Surrogate-model predictions

compound	method	remark	work of separation [J m-2]
Bi₄Se₃(0001) [R3̄m]/GaSe(0001) [P6̄m2]	ML-estimated r2SCAN+rVV10	this method failed a lab check: work of separation	0.2
Mn₂Au(110) [I4/mmm]/TmN(100) [Fm3̄m]	ML-estimated r2SCAN+rVV10	this method failed a lab check: work of separation	1.8
Ti₅Se₄(100) [I4/m]/ZnO₂H₂(001) [P2₁2₁2₁]	ML-estimated r2SCAN+rVV10	this method failed a lab check: work of separation	0.9
Rb₂HgO₂(001) [I4/mmm]/KErS₂(0001) [R3̄m]	ML-estimated r2SCAN+rVV10	-	0.5
Pt₃Sn(111) on an ε-TaN-structured TaN(101̄1) substrate	ML-estimated r2SCAN+rVV10	this method has passed no lab check, and failed one on pairs that react	3.1
Cd(0001) on a MoO₂(010) substrate	ML-estimated r2SCAN+rVV10	this method has passed no lab check, and failed one on pairs that react	0.6
Al(100) [Fm3̄m]/Cu₂ZnSnSe₄(100) [I4̄]	ML-estimated r2SCAN+rVV10	this method failed a lab check: work of separation	1.4
BaF₂(110) [Fm3̄m]/Rb₂S₃(100) [Cmc2₁]	ML-estimated r2SCAN+rVV10	-	0.3
NbPd₃(001) [I4/mmm]/Pt₃Si(101̄) [C2/m]	ML-estimated r2SCAN+rVV10	-	4
Pt(111) [Fm3̄m]/MgAl₂O₄(111) [Fd3̄m]	ML-estimated r2SCAN+rVV10	this method failed a lab check: work of separation	2.4
Ta₂Ni(110) [I4/mcm]/TiAl(101) [P4/mmm]	ML-estimated r2SCAN+rVV10	-	4.8
W(110) [Im3̄m]/RuAl₂(001) [Fddd]	ML-estimated r2SCAN+rVV10	this method failed a lab check: work of separation	4.4
NaCl(110) [Fm3̄m]/YCrO₃(001) [Pnma]	ML-estimated r2SCAN+rVV10	-	1.2
Al(100) [Fm3̄m]/NaRhO₂(101̄4) [R3̄m]	ML-estimated r2SCAN+rVV10	this method failed a lab check: work of separation	2.2
I4/mmm Sr3Ti2O7(001) on P63/mmc BaAgP(10-10)	ML-estimated r2SCAN+rVV10	-	0.6
Ir(100) [Fm3̄m]/MoP(0001) [P6̄m2]	ML-estimated r2SCAN+rVV10	-	6.6
C2/m Zn2V2O7(110) on Pnma CaH2(001)	ML-estimated r2SCAN+rVV10	-	0.9
ScSb(100) [Fm3̄m]/TaGe₂(101̄0) [P6₂22]	ML-estimated r2SCAN+rVV10	-	1.6
TaB(010) [Cmcm]/YSi(010) [Cmcm]	ML-estimated r2SCAN+rVV10	-	2.8
LaPb₃(111) [Pm3̄m]/Nb₃Pt(111) [Pm3̄n]	ML-estimated r2SCAN+rVV10	-	2.8
P-3m1 Ta2C(0001) on I4/mmm NbGa3(001)	ML-estimated r2SCAN+rVV10	-	4.8
RbAu(100) [Pm3̄m]/InGaP₂(100) [P4̄m2] [zincblende (110)]	ML-estimated r2SCAN+rVV10	-	1
CdSe(110) [F4̄3m]/ZrO₂(100) [P4₂/nmc]	ML-estimated r2SCAN+rVV10	-	0.7
P63/mmc Zr2InN(0001) on I-42d CuGaSe2(101)	ML-estimated r2SCAN+rVV10	this method failed a lab check: work of separation	2.8
Im-3m Na(100) on Pm-3m FeNi3(100)	ML-estimated r2SCAN+rVV10	-	1.5
V₈N(100) [P4₂/mnm]/MoB(001) [I4₁/amd]	ML-estimated r2SCAN+rVV10	-	6
RbAgO(110) [I4/mmm]/Bi₂O₂Se(112) [I4/mmm]	ML-estimated r2SCAN+rVV10	-	0.6
Ba₃SnO(111) [Pm3̄m]/CdCl₂(0001) [R3̄m]	ML-estimated r2SCAN+rVV10	this method failed a lab check: work of separation	1.2
Rb₂PtCl₆(100) [Fm3̄m]/GdTaO₄(111̄) [P2/c]	ML-estimated r2SCAN+rVV10	-	0.3
ThNi₂(101̄0) [P6/mmm]/Fe₃Al₂Si₄(010) [Cmcm]	ML-estimated r2SCAN+rVV10	-	4.8
TiRu(100) [Pm3̄m]/Li(100) [Im3̄m]	ML-estimated r2SCAN+rVV10	-	2.6
Al(001) on a LaPO₄(001) substrate	ML-estimated r2SCAN+rVV10	this method failed a lab check: a work of adhesion's change between two substrates	0.7